Estimated by a model fitted to DFT

At the ML-estimated HSE06 level, a vacancy of Hf next to interstitial Ni in monoclinic HfO2 (P21/c) shows an energy gain upon v_Hf(-4) + Ni_i(0) → v_Hf–Ni_i(-4) of 2.06 eV.

According to surrogate HSE06, Ge on C's site next to Ge on Si's site in 3C-SiC (remark: shallow levels aren't counted) has a +1/0 charge-state transition energy above the VBM of 0.33 eV.

According to ML-predicted HSE06, the nearest-neighbour configuration of Ag substituting for Sc and a single C interstitial in cubic Sc2O3 (Ia-3) (remark: shallow levels aren't counted) has a transition level above valence band (-3/-4) of 4.83 eV.

At the estimated HSE06 level, a nearest-neighbor pair of interstitial Be and C at an In site in zinc-blende InP shows a binding energy when E_F lies at the conduction band's bottom of 2.31 eV.